Surrogate-model predictions for known or invented materials.

At the ML-r²SCAN on a learned potential's paths level, O diffusion via vacancies in GaP₂N₄O₄ (P3c1) (ion charge: -2, path: the easiest) shows a migration energy ΔE_m of 1.18 eV. At the ML-r²SCAN on a learned potential's paths level, Sr diffusion via vacancies in Sr₃SmRhO₆ (R3̄c) (ion charge: 2, path: the easiest) shows a migration energy ΔE_m of 1.67 eV. According to an ML model of a learned potential, non-crystalline Si₀.₅Ta₀.₃₂Y₀.₁₈O₁.₄₃N₀.₄₂₇ has a mass density (ρ) of 4.89 g/cm^3. At the ML-r²SCAN+rVV10 level, ordered W₀.₇₅Mo₀.₂₅S₂ (P6̄m2) shows a bulk modulus K of 60 GPa. At the ML-DFT (r2SCAN) level, a pair of Zr_C and C_Zr antisite defects in Zr₄AuC₃ (P6₃/mmc) (charge: 0) shows a defect formation energy E_form of a closely spaced antisite pair of 7.85 eV. According to ML-r²SCAN+rVV10, amorphous Si48Al23Y18Ni11 oxynitride with 50% N (remark: a learned potential made the glass) has a mass density (ρ) of 3.64 g/cm^3. At the ML-DFT (r2SCAN) level, Nb₃V₂P₄Pt₂₄ (Cmcm) shows a formation energy from the elements of -0.54 eV/atom. At the ML-r²SCAN+rVV10 level, Tb₆IrI₁₀ (P1̄) shows a CBM effective mass of 5.5 m0. According to ML-r²SCAN+rVV10, the (102̄) AgI surface (C2/c) has an ionization energy of 5.84 eV. At the ML-r²SCAN+rVV10 level, amorphous Ti77Hf16Ta7 oxide (remark: a learned potential made the glass) shows a formation energy E_f of -3.36 eV/atom. According to ML-DFT (r2SCAN), Mg₂Co₉Hg₂Te₂Pd₉ (P4/mmm) has a plasma energy ħω_p of 3.86 eV. At the ML-r²SCAN+D4 level, the (001) surface of In4Te3S3 (Pmc21) shows a specific surface energy of 0.31 J/m^2. At the ML-r²SCAN with hybrid band edges level, amorphous Al₀.₅Y₀.₅O₁.₀₉P₀.₂₇ on a GaN substrate (remark: a learned potential made the glass; this method failed a lab check) shows a conduction band offset (Al₀.₅Y₀.₅O₁.₀₉P₀.₂₇ relative to GaN) of 1.70 eV. At the ML-r²SCAN+rVV10 level, Ni2N3O3F7 (P1) shows a CBM effective mass of 12.3 m0. At the ML-r²SCAN+U level, K3Ni2CoF9 (P-3m1) shows a CBM effective mass of 19.1 m0. At the ML-r²SCAN with HSE06 band edges level, PdPb2 on Si(001) (remark: this method failed a lab check) shows an n-type Schottky barrier of 0.64 eV. According to ML-r²SCAN+rVV10, the Ca₂N/1L BiOBr contact has an energy per unit area to separate the interface into unrelaxed slabs of 1.56 J/m^2. At the ML-DFT (r2SCAN) level, the a-SiO₂/a-HfO₂ heterostructure with a ternary oxide interlayer of 50 cation% Lu and 50 cation% Sc at a cation sheet density of 10.9×10¹⁴ cm⁻² (remark: a learned potential made the glass; this method failed a lab check; the HfO2 is largely crystalline) shows a shift in threshold voltage of -0.188 V. At the ML-r²SCAN+rVV10 level, amorphous Ta69Te31 oxide (remark: a learned potential made the glass) shows a mass density (ρ) of 6.85 g/cm^3. At the ML-DFT (r2SCAN) level, SrCaSc2 (P4mm) shows a plasma energy ħω_p of 1.90 eV. According to ML-DFT (r2SCAN), Al-doped Ir at 500 K has a grain boundary segregation free energy of -0.26 eV. According to ML-r²SCAN+rVV10 with HSE06 band edges, R-3m PdCoO2(01-12) on Fd-3m Ca2Nb2O7(110) (remark: this method failed a lab check) has an n-type Schottky barrier of 1.29 eV. According to ML-r²SCAN+rVV10, I4/m Ti5Te4(110) on I4/mmm Ba2ZnN2(001) (remark: this method failed a lab check) has a work of separation (WoS) of 0.84 J/m^2. At the ML-r²SCANh level, DySCl (P2₁/c) shows a total (electronic + ionic) dielectric constant of 11.1. According to an ML model of the study of adsorption in HSE06+D4 (starting from r²SCAN's structures), the (102) NaMg₂InTe₄ surface (I4̄2m) has a CO adsorption energy (HSE06+D4) of -0.50 eV. According to ML-DFT (r2SCAN), amorphous S47B46Ti7 oxide (remark: a learned potential made the glass) has a static dielectric constant ε_0 of 5.78. According to ML-r²SCAN with HSE06 band edges, InBi on AlN(10-10) (remark: this method failed a lab check) has an n-type Schottky barrier of 2.71 eV. At the ML-DFT (r2SCAN) level, the (101̄) In₂Ge₂O₇ surface (C2/m) shows an ionization energy of 7.69 eV. According to ML-hybrid DFT (HSE06), C₃₀H₃₄Co₂N₄O₈ (P1̄) has a clamped-ion dielectric permittivity ε(∞) of 2.86. According to ML-DFT (r2SCAN), Mn₇Mg (I4/mmm) has a bulk modulus K of 70 GPa. At the ML-r²SCAN+rVV10 level, HgGaCOCl4 (P-1) shows a shear modulus G of 4.78 GPa. According to an ML model of the study of adsorption in HSE06 (starting from r²SCAN's structures), the (110) La₃Cu₁₂PdW₃ surface (Im3̄m) has a hybrid-DFT (HSE06) adsorption energy for *S of -3.08 eV.